Estimates from a network trained on simulations for known or invented materials (not simulated directly).

## Mn₂CrSi (Cm)
ML-r2SCAN meta-GGA results
states at Fermi level: 0.52 per eV per atom